Properties predicted by machine learning for possibly hypothetical materials:

ML-HSE run on CeCrSbO6 in P42nm, no. 102 finished: estimated bandgap = 2.82 eV
ML-r²SCAN run on La3Rh2Pt(10-10) surface in P63/mcm, no. 193 finished: workfunction = 2.45 eV
ML-r2SCAN+U run on SmBi2SbO6 in P2/c, no. 13 finished: bulk modulus B = 50.5 GPa
ML-r²SCAN run on LaDyAl2O6 in I4/mmm finished: CBM effective mass = 0.85 m0
ML-r2SCAN+rVV10 run on BaHoCuHgTe3Se(010) surface in P2, no. 3, from the bulk band edges (remark: 4f levels left out) finished: ionisation energy = 4.75 eV
ML-r²SCAN run on C8H5NOS2 in Pna21 finished: ε∞ = 3.41
ML-r2SCAN and r2SCAN+rVV10 run on ordered Si1.5Sn0.5Se3O in P21/c, no. 14 finished: ε∞ = 4.80
ML-r2SCAN+rVV10 run on Pd3Pb2Pt in P63/mmc, no. 194 finished: estimated bandgap = 0.00 eV
ML-r2SCAN with HSE06 band edges run on CuInZrSe3 in Cmcm, no. 63, Nb replacing Zr (remark: further charges may be stable) finished: (0/-) acceptor level above the valence band = 0.66 eV
ML-r2SCAN+rVV10 run on a-Si0.66Ba0.21Ti0.13Ox (remark: a learned potential made the glass) finished: density = 3.25 g/cm³
ML-r²SCAN run on Mn3Rh2Au3 in P-62m finished: shear modulus μ = 57 GPa
ML-r²SCAN run on BaBe4SnO7 in P63mc finished: ε∞ = 3.41
ML-r²SCAN run on Li7Ho8CuO16 in Pm finished: CBM effective mass = 1.02 m0
ML-r²SCAN run on Ba2PdAu6Ge in R-3m, no. 166 finished: formation energy per atom = -0.53 eV per atom
ML-r2SCAN+rVV10 with HSE06 band edges run on Si(110) (Fd-3m) with an InNbO4(010) (P2/c) overlayer, coincidence cell 2 finished: valence band offset ΔEv (positive if lower in Si) = -3.43 eV
ML-GGA-PBEsol run on Ba10La4Ge3O9 in P3m1, no. 156 finished: shear modulus μ = 26.6 GPa